At the ML-r2SCAN+rVV10 level, a-Al–Hf–O–N (28.5 at.% Al, 12.2 at.% Hf, 43.9 at.% O and 15.4 at.% N) (remark: a learned potential made the glass) shows an elastic modulus (E) of 169 GPa.